# Estimates from a network trained on simulations

With an ML model of a learned potential, we obtain for amorphous Si0.52Al0.48O0.955N0.537 a density of 2.80 g/cm³.
Calculations on amorphous Ga6As44S50 with an ML model of a learned potential yield a density of 3.34 g/cm³.
With an ML model of a learned potential, we obtain for amorphous (Al2O3)0.368(Y2O3)0.232(SiO2)0.4 a density of 3.49 g/cm³.
Calculations on amorphous (SrO)0.677(SiO2)0.281(Al2O3)0.042 with an ML model of a learned potential yield a density of 3.93 g/cm³.
Calculations on amorphous (Al2O3)0.752(Sc2O3)0.083(TeO2)0.165 with an ML model of a learned potential yield a density of 3.31 g/cm³.
Calculations on amorphous Ga8Si33Se5S54 with an ML model of a learned potential yield a density of 2.10 g/cm³.
With an ML model of a learned potential, we obtain for amorphous Ga50Si10Se40 (at.%) a density of 4.50 g/cm³.
With an ML model of a learned potential, we obtain for amorphous Y51Si25Al16Ti8 oxynitride with 20% N a density of 4.22 g/cm³.
With an ML model of a learned potential, we obtain for amorphous Si18Se65Ge17 a density of 3.39 g/cm³.
Calculations on amorphous Si0.62Al0.38O1.185N0.416 with an ML model of a learned potential yield a density of 2.67 g/cm³.
With an ML model of a learned potential, we obtain for amorphous Ge28Si16Se56 a density of 3.97 g/cm³.
Calculations on amorphous (SiO2)0.953(La2O3)0.047 with an ML model of a learned potential yield a density of 2.53 g/cm³.